Estimated by a model fitted to DFT

According to surrogate r2SCAN+rVV10, I4/mcm Ta5Ge3(110) covered by Pm-3m MgAg(100) has a W_sep of 2.52 J/m^2. At the surrogate r2SCAN+rVV10 level, Fd-3m Y2Ti2O7(110) on F-43m LiZnP(110) shows a W_sep of 0.66 J/m^2. According to surrogate r2SCAN+rVV10, P6/mmm aluminum diboride (10-11) covered by Pm-3m LiTl(111) has a W_sep of 1.48 J/m^2. According to surrogate r2SCAN+rVV10, Pnma TiB(210) on Fm-3m Au(110) has a W_sep of 3.16 J/m^2. At the surrogate r2SCAN+rVV10 level, Fm-3m rubidium oxide (110) covered by Fd-3m YRh2(111) (remark: this method failed a lab check: work of separation) shows a W_sep of 1.67 J/m^2. According to surrogate r2SCAN+rVV10, P-3m1 platinum diselenide (0001) covered by I4/mmm zirconium dihydride (101) has a W_sep of 0.94 J/m^2. At the surrogate r2SCAN+rVV10 level, F-43m gallium antimonide (111)A covered by P-3m1 discandium carbide (10-10) (remark: this method failed a lab check: work of separation) shows a W_sep of 2.11 J/m^2. According to surrogate r2SCAN+rVV10, P6/mmm NbB2(10-11) on I41/a CaZnF4(112) (remark: this method failed a lab check: work of separation) has a W_sep of 0.99 J/m^2.